Calculated results with some random noise added

## monoclinic HfO2 in P21/c, La on Hf's site next to La on Hf's site
approximate HSE06 results
remark: the host may rearrange around La_Hf–La_Hf(0)
binding energy (positive if they attract) (between neutral defects): 0.64 eV